All results below come from a machine-learned surrogate that estimates what the named method would give; none is a calculation or measurement. Some random noise has been added.

The table lists the ML-predicted r²SCAN segregation energy (minimum dopant energy over interface sites minus its energy within the semiconductor) for one sulfur atom in an interstitial position in the interfacial region of a-Ga2O3/Ge (001) (remark: an idealized interface; a learned potential made the glass) as -1.95 eV.
For the interface segregation energy (lowest-energy interface site minus semiconductor bulk site) of an interface between Na (bcc) and SiGe (110) containing one indium atom in place of a host Si atom (remark: an idealized interface), ML-predicted r²SCAN yields -0.7 eV.
What does ML-predicted r²SCAN give for the segregation energy (energy change on moving the dopant from inside the semiconductor to its most stable interface site) of a single aluminum atom replacing Si at the buried interface of a-Zn0.7Zr0.3O1.3-covered Si (001) (remark: an idealized interface; a learned potential made the glass)? -1.1 eV.
For a single gallium atom replacing Si at the interface of Si (111) with an overlayer of VCoSi (remark: an idealized interface), ML-predicted r²SCAN gives the segregation energy per atom (most stable interface position minus a position inside the semiconductor) as -0.7 eV.
With exchange and correlation described by ML-predicted r²SCAN, the segregation energy per dopant atom for a single phosphorus atom replacing Si placed at the Pd2Ga-on-Si (110) interface (remark: an idealized interface) is about -0.9 eV.
For an extra lithium atom between lattice sites at the junction of ZrIr3 and Si (111) (remark: an idealized interface), we find the ML-predicted r²SCAN interfacial segregation energy to be -1.2 eV.
The ML-predicted r²SCAN interfacial dopant segregation energy for a single cobalt interstitial at the interface of Si (001) with an overlayer of PtZn (remark: an idealized interface) is -2.0 eV.
Within the ML-predicted r²SCAN approximation, the interfacial dopant segregation energy for the oxygen interstitial located at the Ge (001)/Pt3Si boundary (remark: an idealized interface) takes the value about -1.3 eV.
For reference, the ML-predicted r²SCAN interface segregation energy (lowest-energy interface site minus semiconductor bulk site) for a single oxygen interstitial at the plane of contact between a-HfO2 and Ge (001) (remark: an idealized interface; a learned potential made the glass) is -0.9 eV.
Estimated interfacial dopant segregation energy for one nickel atom in an interstitial position in the interfacial region of Cu (fcc)/Si (111) (remark: an idealized interface) (ML-predicted r²SCAN): about -1.05 eV.
According to ML-predicted r²SCAN, the minimum segregation energy (interface minus semiconductor interior, at the most favourable site) for zinc on the Si sublattice at the boundary between Si (110) and a film of W (remark: an idealized interface) equals -1.1 eV.
As for antimony on the Si sublattice at the boundary between SiGe (110) and a film of ZrPt3 (remark: an idealized interface), the minimum segregation energy (interface minus semiconductor interior, at the most favourable site) with ML-predicted r²SCAN comes out at -0.8 eV.
[ML-predicted r²SCAN] The segregation energy (energy change on moving the dopant from inside the semiconductor to its most stable interface site) for the sodium interstitial at the boundary between Si (001) and a film of Os (hcp) (remark: an idealized interface) is -1.8 eV.
Within ML-predicted r²SCAN, the interface segregation energy for Ru2Si (Co2Si type) on SiGe (110) with an extra tantalum atom between lattice sites at the interface (remark: an idealized interface) comes to -2.6 eV.
